{"formula": "SrCa4O5", "sg": "No. 87", "xc": "ML-r²SCAN", "electron effective mass m* [m_e]": 0.6}
{"formula": "Ba2SmGe2SbPd2O14", "sg": "No. 5", "xc": "ML-r²SCAN", "electron effective mass m* [m_e]": 2.6}